Within ML-r2SCAN, Y₆RuSn₂(10-10) (P-62m) is found to have a work function of 3.07 eV.
Ag₉Hg₈Bi₈Pt₃(001) (Pmmn) was studied in ML-r2SCAN, where its work function equals 4.28 eV.